# Output of a DFT surrogate for known or invented materials (not first-principles results)

crystal	symmetry	system	functional	result
Zr3Pt4Sb4	P-43m, cubic	-	ML-r²SCAN	stiffness coefficient c11 190 GPa
Y6Au2Zn	Immm, orthorhombic	-	ML-r²SCAN	interband part of Im ε(ω) at a photon energy of 3 eV 7.4
Hf(AsO4)F	C2/m, monoclinic	at a temperature of 300 K	ML-r²SCAN	median mean free path of heat-carrying phonons 29 nm
La3ReO7	Amm2	-	ML-HSE	estimated smallest direct gap 1.8 eV